Output of a DFT surrogate for materials that may not exist:

ML-r2SCAN with HSE06 band edges predicts that Ag substituting for Zn (Ag_Zn) in BeZn3Se4 in No. 215 (remark: further charges may be stable) has a (-1/0) charge transition level above the VBM of 0.7 eV.